Estimates for ideal, clean interfaces

Compound & Functional & Remark & Result \\
\hline
hexagonal Be(0001) grown on rhombohedral MgPdF$_6$(01$\bar{1}$2) & surrogate r²SCAN+rVV10 & this method failed a lab check: work of separation & work per unit area to separate the interface into two free surfaces 2.77 J m-2 \\
hexagonal Hf$_5$Ge$_3$(10$\bar{1}$0) grown on hexagonal Be(10$\bar{1}$0) & surrogate r²SCAN+rVV10 & - & work per unit area to separate the interface into two free surfaces 3.62 J m-2 \\
rhombohedral Ca$_2$PI(0001) grown on orthorhombic Sr$_2$SnS$_4$(100) & surrogate r²SCAN+rVV10 & - & work per unit area to separate the interface into two free surfaces 0.17 J m-2 \\
cubic LaZn(110) grown on cubic Cu$_3$Au(111) & surrogate r²SCAN+rVV10 & - & work per unit area to separate the interface into two free surfaces 2.51 J m-2 \\
Fm-3m Pd(100) on I4/mmm VNi3(001) & surrogate r²SCAN+rVV10 & - & work per unit area to separate the interface into two free surfaces 5.18 J m-2 \\
antifluorite Rh$_2$P(100) grown on cubic ScAl$_3$(100) & surrogate r²SCAN+rVV10 & - & work per unit area to separate the interface into two free surfaces 6.17 J m-2 \\
rock-salt LiH(100) grown on SnSe(010) (Cmcm) & surrogate r²SCAN+rVV10 & - & work per unit area to separate the interface into two free surfaces 0.35 J m-2 \\
cubic TiRu(110) grown on rhombohedral Bi$_2$Te$_2$Se(0001) & surrogate r²SCAN+rVV10 & this method failed a lab check: work of separation & work per unit area to separate the interface into two free surfaces 1.7 J m-2 \\
C15 ScNi$_2$(100) grown on monoclinic NbAs$_2$(20$\bar{1}$) & surrogate r²SCAN+rVV10 & - & work per unit area to separate the interface into two free surfaces 3.11 J m-2 \\
P63/mmc Zn(0001) on Fm-3m LaN(100) & surrogate r²SCAN+rVV10 & this method failed a lab check: work of separation & work per unit area to separate the interface into two free surfaces 1.25 J m-2 \\
Sc(0001) on MoB(112) (α-MoB structure) & surrogate r²SCAN+rVV10 & this method has passed no lab check, and failed one on pairs that react & reversible work per unit area to separate the interface into two free surfaces 4 J m-2 \\
orthorhombic SrHfO$_3$(010) grown on cubic BaO(100) & surrogate r²SCAN+rVV10 & - & work per unit area to separate the interface into two free surfaces 2.7 J m-2 \\
tetragonal Sr$_4$P$_2$O(101) grown on cubic C(111) & surrogate r²SCAN+rVV10 & - & work per unit area to separate the interface into two free surfaces 1.78 J m-2 \\
tetragonal Si$_3$Ge(110) [diamond structure (100)] grown on cubic BeS(100) & surrogate r²SCAN+rVV10 & - & work per unit area to separate the interface into two free surfaces 0.98 J m-2 \\
I-42d MgGeAs2(110) on Pnma AlO2H(100) & surrogate r²SCAN+rVV10 & - & work per unit area to separate the interface into two free surfaces 0.54 J m-2 \\
α-Ti$_3$SiC$_2$(0001) grown on B2 TiTc(110) & surrogate r²SCAN+rVV10 & - & work per unit area to separate the interface into two free surfaces 4.87 J m-2 \\
hexagonal YGa$_2$(10$\bar{1}$1) grown on tetragonal Zr$_3$Te(101) & surrogate r²SCAN+rVV10 & - & work per unit area to separate the interface into two free surfaces 2.3 J m-2 \\
orthorhombic BaSiO$_3$(001) grown on rock-salt NaI(100) & surrogate r²SCAN+rVV10 & - & work per unit area to separate the interface into two free surfaces 0.48 J m-2 \\
AuCu3-type TmIn$_3$(110) grown on monoclinic Co$_2$Al$_9$(101) & surrogate r²SCAN+rVV10 & - & work per unit area to separate the interface into two free surfaces 2.27 J m-2 \\
W(110) on MoN(0001) (δ-MoN structure) & surrogate r²SCAN+rVV10 & this method has passed no lab check, and failed one on pairs that react & reversible work per unit area to separate the interface into two free surfaces 4.92 J m-2 \\
orthorhombic SrZrO$_3$(010) grown on tetragonal AlGaAs$_2$(100) [zincblende (110)] & surrogate r²SCAN+rVV10 & - & work per unit area to separate the interface into two free surfaces 1.27 J m-2 \\
I-42m NiSi3P4(100) on C2/c YNbO4(010) & surrogate r²SCAN+rVV10 & - & work per unit area to separate the interface into two free surfaces 0.43 J m-2 \\
hexagonal Hf$_5$Si$_3$(0001) grown on cubic Ge(111) & surrogate r²SCAN+rVV10 & this method failed a lab check: work of separation & work per unit area to separate the interface into two free surfaces 2.91 J m-2 \\
Sr(111)/CaO(110) & surrogate r²SCAN+rVV10 & this method failed a lab check: a work of adhesion's change between two substrates & reversible work per unit area to separate the interface into two free surfaces 1.1 J m-2 \\
tetragonal HfH$_2$(101) grown on orthorhombic Hf$_3$AlN(021) & surrogate r²SCAN+rVV10 & - & work per unit area to separate the interface into two free surfaces 3.18 J m-2 \\
rhombohedral NaYS$_2$(10$\bar{1}$1) grown on orthorhombic GeSe(100) & surrogate r²SCAN+rVV10 & - & work per unit area to separate the interface into two free surfaces 0.36 J m-2 \\
cubic HfC(100) grown on δ-Ni$_2$Si(100) & surrogate r²SCAN+rVV10 & - & work per unit area to separate the interface into two free surfaces 3.5 J m-2 \\
C49 ZrSi$_2$(010) grown on α-B$_6$O(01$\bar{1}$2) & surrogate r²SCAN+rVV10 & this method failed a lab check: work of separation & work per unit area to separate the interface into two free surfaces 3.76 J m-2 \\
Sb(0001)/MoN(10$\bar{1}$1) & surrogate r²SCAN+rVV10 & this method has passed no lab check, and failed one on pairs that react & reversible work per unit area to separate the interface into two free surfaces 1.58 J m-2 \\
tetragonal TiGa$_3$(001) grown on cubic LaSe(100) & surrogate r²SCAN+rVV10 & - & work per unit area to separate the interface into two free surfaces 1.5 J m-2 \\
bcc Nb(100) grown on cubic YZn(111) & surrogate r²SCAN+rVV10 & - & work per unit area to separate the interface into two free surfaces 3 J m-2 \\
Fd-3m PrPt2(100) on P6/mmm YCo5(10-10) & surrogate r²SCAN+rVV10 & - & work per unit area to separate the interface into two free surfaces 3.76 J m-2 \\